Machine-learning estimates, not calculations

crystal; symmetry; system; theory; remark; result
diamond cubic Si; Fd-3m; C atom at an interstitial site paired with a Li interstitial; surrogate HSE06; shallow levels aren't counted; energy of the +1/0 transition above the valence band top 0.52 eV
HfZrO4; Pc; Li on Hf's site next to interstitial H, an ordered alloy; ML-HSE06; shallow levels aren't counted; +2/+1 transition level relative to the CBM (downward) 5.08 eV
ZrO2; P42/nmc; interstitial Hf diffusion, tetragonal, charge +4; ML-r2SCAN; -; energy barrier for diffusion (excluding formation) 2.76 eV
HfO2; Pca21; +2 state of the interstitial Mn atom, polar orthorhombic; surrogate r2SCAN; -; long-range migration barrier 2.78 eV
α-quartz SiO2; -; Cu on Si's site next to Ge on Si's site; surrogate HSE06; shallow levels aren't counted; +1/0 thermodynamic level (from VBM) 0.26 eV
zinc-blende GaAs; F-43m; O_As-Ti_Ga pair; ML-predicted HSE06; shallow levels aren't counted; ε(0/-1) above the valence band maximum 1.1 eV
wurtzite BeO; -; N_O-V_Be complex; ML-HSE06; shallow levels aren't counted; energy of the +1/0 transition above the valence band top 2.4 eV
hexagonal GeO2; -; interstitial Ge next to a Li_i interstitial; ML-estimated HSE06; -; binding energy (positive if they attract) (Ge_i(+2) + Li_i(+1) → Ge_i–Li_i(+3)) -1.19 eV
hexagonal La2O3; -; complex of W on the La site and the La vacancy; surrogate HSE06; shallow levels aren't counted; -1/-2 ionization level above the VBM 3.42 eV
3C-SiC; -; Ru on interstitial sites [+3]; ML-r2SCAN; -; hopping barrier for long-range diffusion 2.74 eV
SnO2; P42/mnm; interstitial I atoms [+3], rutile; ML-estimated r2SCAN; -; migration barrier 1.27 eV
wurtzite AlN; P63mc; Hf occupying one Al site and the Cd-on-Al substitution on neighbouring sites; ML-estimated HSE06; shallow levels aren't counted; position of the +1/0 level above the VBM 0.44 eV
β-Ga2O3; -; carbon atom at an interstitial site beside a Li_Ga substitution; estimated HSE06; shallow levels aren't counted; ε(0/-1) measured down from the conduction band edge 0.57 eV
bulk 2H-WSe2; -; substitutional Hf on the W sublattice next to interstitial F; estimated HSE06; -; binding energy in the neutral charge state 0.53 eV
zinc-blende InP; -; complex of an extra F atom between lattice sites and the Sn_In substitutional defect at nearest-neighbour separation; surrogate HSE06; -; binding energy, neutral complex from neutral partners 1.53 eV
wurtzite GaN; -; substitutional tantalum on the gallium sublattice paired with a K_i interstitial; ML-estimated HSE06; shallow levels aren't counted; position of the +3/+2 level above the VBM 2.02 eV
MgO; Fm-3m; Ag on Mg's site next to Ga on Mg's site; ML-predicted HSE06; shallow levels aren't counted; (+1/0) level measured from the valence band maximum 1.91 eV
zinc-blende ZnTe; -; He interstitial carrying total charge 0; surrogate r2SCAN; -; migration energy 0.71 eV
AlAs; F-43m; Br in interstitial configuration with charge +3, zinc-blende; ML-estimated HSE06; -; migration energy 1.82 eV
bulk 2H-MoS2; -; In atom occupying a Mo site paired with interstitial H; surrogate HSE06; shallow levels aren't counted; transition level for 0/-1 relative to the VBM 0.03 eV
α-Al2O3; -; Ca in place of one Al atom paired with an extra, interstitial O atom; ML-HSE06; shallow levels aren't counted; thermodynamic +1/0 level above the valence band 0.91 eV
hafnon, HfSiO4; -; Ag on Si's site next to P on Si's site; ML-HSE06; -; association energy for Ag_Si(-3) + P_Si(-3) → Ag_Si–P_Si(-6) -1.8 eV
BAs; -; mobile interstitial Cu in charge state +2, zinc-blende; ML-estimated r2SCAN; -; rate-limiting migration barrier 1.27 eV
zinc-blende ZnSe; -; substitutional Sn on the Zn sublattice diffusing with a Zn vacancy in charge state 0; ML-estimated r2SCAN; -; diffusion barrier 1.64 eV